Estimates, from a fitted model

# ML-estimated bandgap [electron volts]; ML-estimated enthalpy of formation ΔH_f [eV/atom]
Ce₃Tl₀.₈₁Zr₀.₇Sn₀.₃S₇ is 1.74, -2.0
Ir0.02Ru0.98O1.96 is 0.58, -1.1
Na0.97Ag0.03Br is 6.27, -1.8
Cs₀.₆₄K₀.₃₆N₃ is 5.22, -0.02
SmHo₀.₁Sc₀.₉O₃ is 5.49, -3.9
Ag₆Cl₃As is 1.63, -0.32
Mo₀.₁W₀.₉Se₂ is 1.60, -0.66
NaYGe₄O₁₀ is 4.99, -2.4
TlCdAsO₃ is 2.93, -1.2
Ag₂PtO₂ is 0.43, -0.34
Zn₀.₃Ga₀.₇P₀.₉S₀.₁ is 2.16, -0.55
WOF₂ is 1.52, -2.3
LiNb₀.₁₅Ta₀.₈₅O₃ is 4.23, -2.9
WS₀.₇₅O₂.₂₅ is 2.20, -1.7
CoPtO₃ is 1.84, -0.9
Sn₀.₃Ca₀.₇Se is 1.86, -1.6